Estimates for ideal, clean interfaces

Pn-3m Ag2O(100) on P-421m AgYTe2(100) by ML-estimated r2SCAN+rVV10 -> work per unit area to separate the interface into two free surfaces 1.93 J m⁻²
Fm-3m Ni(100) on I-42m Cu2HgGeS4(103) by ML-estimated r2SCAN+rVV10 (remark: this method failed a lab check: work of separation) -> work per unit area to separate the interface into two free surfaces 2.6 J m⁻²
Al4C3(0001) on RbF(100) by ML-estimated r2SCAN+rVV10 -> work per unit area to separate the interface into two free surfaces 0.53 J m⁻²
C2/m NbAs2(001) on I4/mmm ZrH2(101) by ML-estimated r2SCAN+rVV10 -> work per unit area to separate the interface into two free surfaces 2.32 J m⁻²